ML-r2SCAN+rVV10 with HSE06 band edges predicts that R-3c Ni3C(10-14) on P4/nmm LaCuOSe(102) (remark: this method failed a lab check) has a hole injection barrier of 1.01 eV.
ML-r2SCAN+rVV10 with HSE06 band edges gives a tungsten(110) (Im-3m)/orthorhombic silver copper sulfide (010) stack (remark: this method failed a lab check) a hole injection barrier of 0.61 eV.
ML-r2SCAN+rVV10 with HSE06 band edges predicts that a cubic erbium antimonide (100)/rhombohedral CaGa2As2(10-14) stack (remark: this method failed a lab check; 4f levels left out) has a hole injection barrier of -0.40 eV.
ML-r2SCAN+rVV10 with HSE06 band edges gives an orthorhombic Cu2SnTe3(010)/tetragonal SrAu2O4(112) stack (remark: this method failed a lab check) a hole injection barrier of 1.98 eV.
ML-r2SCAN+rVV10 with HSE06 band edges predicts that a cubic aluminum(110)/rhombohedral potassium lutetium sulfide (10-14) stack, fit 2 (remark: this method failed a lab check) has a hole injection barrier of 2.39 eV.
ML-r2SCAN+rVV10 with HSE06 band edges gives a cubic cobalt disilicide (110)/AlGaP2(100) (P-4m2) [zincblende (110)] stack (remark: this method failed a lab check) a hole injection barrier of 1.28 eV.
ML-r2SCAN+rVV10 with HSE06 band edges gives Pm-3m HoRh(110) on R-3m BaTiF6(10-10) (remark: this method failed a lab check; 4f levels left out) a hole injection barrier of 6.21 eV.
ML-r2SCAN+rVV10 with HSE06 band edges gives a cubic niobium-tin(110)/trigonal germanium nitride (10-10) stack (remark: this method failed a lab check) a hole injection barrier of 2.55 eV.
ML-r2SCAN+rVV10 with HSE06 band edges gives P4132 Ta3Al2C(110) on Cmce Ba5Sb4(001) (remark: this method failed a lab check) a hole injection barrier of 0.39 eV.
ML-r2SCAN+rVV10 with HSE06 band edges predicts that a cubic TiW(111) [bcc (111)]/cubic zinc sulfide (110) stack (remark: this method failed a lab check) has a hole injection barrier of 2.28 eV.
ML-r2SCAN+rVV10 with HSE06 band edges predicts that a hexagonal Ti2AlC(0001)/rhombohedral boron subarsenide (01-12) stack (remark: this method failed a lab check) has a hole injection barrier of 2.28 eV.
ML-r2SCAN+rVV10 with HSE06 band edges gives P42/mnm RuO2(100) on R3m GeTe(11-20) (remark: this method failed a lab check) a hole injection barrier of -0.02 eV.
ML-r2SCAN+rVV10 with HSE06 band edges gives a hexagonal Ti2GaC(0001)/cubic silicon(110) stack (remark: this method failed a lab check) a hole injection barrier of 0.67 eV.
ML-r2SCAN+rVV10 with HSE06 band edges predicts that an orthorhombic nickel germanide (001)/orthorhombic platinum dioxide (110) stack (remark: this method failed a lab check) has a hole injection barrier of 1.14 eV.
ML-r2SCAN+rVV10 with HSE06 band edges gives a cubic iron(110)/rhombohedral RbLuSe2(10-14) stack (remark: this method failed a lab check) a hole injection barrier of 1.98 eV.
ML-r2SCAN+rVV10 with HSE06 band edges predicts that an orthorhombic molybdenum diphosphide (111)/cubic boron arsenide (110) stack (remark: this method failed a lab check) has a hole injection barrier of 0.52 eV.
ML-r2SCAN+rVV10 with HSE06 band edges gives a hexagonal nickel arsenide (10-10)/orthorhombic InGaN2(110) [wurtzite (10-10)] stack (remark: this method failed a lab check) a hole injection barrier of 1.66 eV.
ML-r2SCAN+rVV10 with HSE06 band edges gives P21/m HfTe3(001) on Fm-3m LaP(100) (remark: this method failed a lab check) a hole injection barrier of 0.01 eV.
ML-r2SCAN+rVV10 with HSE06 band edges gives an orthorhombic scandium digermanide (010)/cubic calcium selenide (100) stack (remark: this method failed a lab check) a hole injection barrier of 2.06 eV.
ML-r2SCAN+rVV10 with HSE06 band edges predicts that P6/mmm LaCu2(10-11) on F-43m InSb(111)A (remark: this method failed a lab check) has a hole injection barrier of 0.30 eV.
ML-r2SCAN+rVV10 with HSE06 band edges predicts that a hexagonal scandium diboride (0001)/hexagonal gallium nitride (10-10) stack, fit 2 (remark: this method failed a lab check) has a hole injection barrier of 2.51 eV.
ML-r2SCAN+rVV10 with HSE06 band edges gives an orthorhombic tantalum monoboride (111)/tetragonal Ba2HfS4(001) stack (remark: this method failed a lab check) a hole injection barrier of 2.31 eV.
ML-r2SCAN+rVV10 with HSE06 band edges predicts that a titanium disilicide (010) (Fddd)/orthorhombic Sr2GeSe4(100) stack (remark: this method failed a lab check) has a hole injection barrier of 1.95 eV.
ML-r2SCAN+rVV10 with HSE06 band edges gives P63/mmc Zr(0001) on P213 ZrOS(110) (remark: this method failed a lab check) a hole injection barrier of 2.95 eV.
ML-r2SCAN+rVV10 with HSE06 band edges predicts that a hexagonal pentatitanium trisilicide (10-10)/cubic magnesium orthogermanate (111) stack (remark: this method failed a lab check) has a hole injection barrier of 4.51 eV.
ML-r2SCAN+rVV10 with HSE06 band edges predicts that a cubic ScPt3(110)/orthorhombic calcium stannate (001) stack (remark: this method failed a lab check) has a hole injection barrier of 3.24 eV.
ML-r2SCAN+rVV10 with HSE06 band edges gives a tetragonal MnPd(101)/monoclinic AlGa3N4(010) [wurtzite (11-20)] stack (remark: this method failed a lab check) a hole injection barrier of 2.19 eV.
ML-r2SCAN+rVV10 with HSE06 band edges predicts that a tetragonal tantalum dioxide (100)/cubic lanthanum stannate (100) stack (remark: this method failed a lab check) has a hole injection barrier of 3.86 eV.
ML-r2SCAN+rVV10 with HSE06 band edges gives a hexagonal carbon(0001)/tetragonal tin dioxide (110) stack (remark: this method failed a lab check) a hole injection barrier of 3.12 eV.
ML-r2SCAN+rVV10 with HSE06 band edges predicts that a tetragonal dimolybdenum nitride (101)/tetragonal tin monoxide (001) stack (remark: this method failed a lab check) has a hole injection barrier of 0.36 eV.
ML-r2SCAN+rVV10 with HSE06 band edges gives Pm-3m MgAg(110) on I-42d CuBS2(110) (remark: this method failed a lab check) a hole injection barrier of 1.54 eV.
ML-r2SCAN+rVV10 with HSE06 band edges predicts that Fm-3m TiN(100) on I4/mcm SrS2(112) (remark: this method failed a lab check) has a hole injection barrier of 1.49 eV.